# ML estimates for materials that may not exist

| Crystal | Functional | Specific interface energy γi [J m⁻²] |
|---|---|---|
| NbSn2 on α-Ga2O3(11-20) | ML-r2SCAN | -0.3 |
| c-BN(001)–α-FeSi2 interface | ML-r2SCAN | 3.1 |
| Pd2Ga on SiGe(001) | ML-r2SCAN | 0.5 |
| ZnO(0001)–ErZn12 interface | ML-r2SCAN | -0.4 |
| Si(001)–Ti2In5 interface | ML-r2SCAN | 0.9 |
| Si(110)–Ti2Ga interface | ML-r2SCAN | 0.2 |
| Nb on ZnS(110) | ML-r2SCAN | 0.0 |
| Ti3Pd5 on InP(001) | ML-r2SCAN | 0.0 |
| BeTe(001)–Re interface | ML-r2SCAN | 2.0 |
| Si(110)–TiS interface | ML-r2SCAN | 1.3 |
| Hf2Au on diamond(111) | ML-r2SCAN | 2.4 |
| InP(001)–Pt3In interface | ML-r2SCAN | 0.1 |
| 6H-SiC(0001)–Li interface | ML-r2SCAN | 1.2 |
| β-Ga2O3(100)–MoSi2 interface | ML-r2SCAN | 1.0 |
| N-terminated diamond(110)–RhAs interface | ML-r2SCAN | 5.1 |
| GaAs(001)–MgAu interface | ML-r2SCAN | 0.7 |